ML estimates (not calculations).

Task: estimate the ML-r²SCAN+rVV10 result for Cu2MoSn6 intermetallic [C2/m].
Answer: imaginary dielectric function ε2 (interband only) at 3 eV 20.5

Q: What does ML-r²SCAN give for SrCa2LaCs intermetallic [P4/mmm]?
A: The imaginary dielectric function ε2 (interband only) at 3 eV is 3.16.

Task: estimate the ML-r²SCAN result for Ta2Rh5Ge [P4/mmm].
Answer: imaginary dielectric function ε2 (interband only) at 3 eV 28.5

Task: estimate the ML-r²SCAN result for La3Rh2Au2Sn4 [Immm].
Answer: imaginary dielectric function ε2 (interband only) at 3 eV 11.5

Q: What does ML-r²SCAN give for TaW2MnB4 (tantalum tungsten manganese boride) [Pmm2]?
A: The imaginary dielectric function ε2 (interband only) at 3 eV is 15.0.

Q: What does ML-r²SCAN give for ZnNi6Ag intermetallic [P4/mmm]?
A: The imaginary dielectric function ε2 (interband only) at 3 eV is 8.9.

Q: What does ML-r²SCAN give for ordered CaAuSb0.5P0.5 [P3m1]?
A: The imaginary dielectric function ε2 (interband only) at 3 eV is 15.0.

Q: What does ML-r²SCAN give for La2Pd3CuSi4 (lanthanum palladium copper silicide) [P-4m2]?
A: The imaginary dielectric function ε2 (interband only) at 3 eV is 9.3.

Q: What does ML-r²SCAN give for Y2V3Si (yttrium vanadium silicide) [Pbam]?
A: The imaginary dielectric function ε2 (interband only) at 3 eV is 15.0.

Q: What does ML-r²SCAN+rVV10 give for InSi2Te4 [P2/m]?
A: The imaginary dielectric function ε2 (interband only) at 3 eV is 13.0.

Task: estimate the ML-r²SCAN result for Ti13AlFe2Ru2 intermetallic [I4mm].
Answer: imaginary dielectric function ε2 (interband only) at 3 eV 20.9

Q: What does ML-r²SCAN give for Ca4Pd2InSi4 (calcium palladium indium silicide) [C2/m]?
A: The imaginary dielectric function ε2 (interband only) at 3 eV is 12.0.

Task: estimate the ML-r²SCAN result for Ga5Cu30Ni2Te3 [P4mm].
Answer: imaginary dielectric function ε2 (interband only) at 3 eV 9.4

Task: estimate the ML-r²SCAN result for SnCu2BSe4 [P4/mmm].
Answer: imaginary dielectric function ε2 (interband only) at 3 eV 9.0

Task: estimate the ML-r²SCAN result for SrCa2CoN (strontium calcium cobalt nitride) [P4/mmm].
Answer: imaginary dielectric function ε2 (interband only) at 3 eV 7.01

Task: estimate the ML-r²SCAN result for Y5Pd4Zn intermetallic [P4/mmm].
Answer: imaginary dielectric function ε2 (interband only) at 3 eV 5.34

Q: What does ML-r²SCAN give for ZrV2ZnC (zirconium vanadium zinc carbide) [P4/mmm]?
A: The imaginary dielectric function ε2 (interband only) at 3 eV is 16.0.

Q: What does ML-r²SCAN give for HfSc8Zn9In3Au3 [P2/m]?
A: The imaginary dielectric function ε2 (interband only) at 3 eV is 12.7.

Task: estimate the ML-r²SCAN result for Bi4Ge3S8Sc6 [P3m1].
Answer: imaginary dielectric function ε2 (interband only) at 3 eV 12.9

Task: estimate the ML-r²SCAN+rVV10 result for SrNiSb3 (strontium nickel antimonide) [Pmn21].
Answer: imaginary dielectric function ε2 (interband only) at 3 eV 12.7

Q: What does ML-r²SCAN give for Al8Au4Ni2Pt7Sr2 [P42/mnm]?
A: The imaginary dielectric function ε2 (interband only) at 3 eV is 8.7.

Task: estimate the ML-r²SCAN result for KLi6RhO6 (potassium lithium rhodium oxide) [R-3m].
Answer: imaginary dielectric function ε2 (interband only) at 3 eV 1.30

Q: What does ML-r²SCAN give for Sc6NiMo intermetallic [I4/mmm]?
A: The imaginary dielectric function ε2 (interband only) at 3 eV is 12.7.

Q: What does ML-r²SCAN give for Ca3Mg2Zn12Cu4 intermetallic [Pm-3]?
A: The imaginary dielectric function ε2 (interband only) at 3 eV is 9.4.

Q: What does ML-r²SCAN give for Rh4Cu3Si [P-1]?
A: The imaginary dielectric function ε2 (interband only) at 3 eV is 12.6.

Q: What does ML-r²SCAN+rVV10 give for Bi3ZrO (bismuth zirconium oxide) [Pm-3m]?
A: The imaginary dielectric function ε2 (interband only) at 3 eV is 14.3.

Q: What does ML-r²SCAN give for LaY2ZrS4 [P2/m]?
A: The imaginary dielectric function ε2 (interband only) at 3 eV is 1.75.

Task: estimate the ML-r²SCAN result for Na2Si2Te [Cmmm].
Answer: imaginary dielectric function ε2 (interband only) at 3 eV 7.59

Task: estimate the ML-r²SCAN result for SrLaSn4 intermetallic [Immm].
Answer: imaginary dielectric function ε2 (interband only) at 3 eV 14.4

Task: estimate the ML-r²SCAN result for Cu3Zn2In4 [C2/m].
Answer: imaginary dielectric function ε2 (interband only) at 3 eV 8.4

Task: estimate the ML-r²SCAN result for CaTmAg3 [Cmcm].
Answer: imaginary dielectric function ε2 (interband only) at 3 eV 3.88

Q: What does ML-r²SCAN give for Sc5Rh6Mg intermetallic [Immm]?
A: The imaginary dielectric function ε2 (interband only) at 3 eV is 7.78.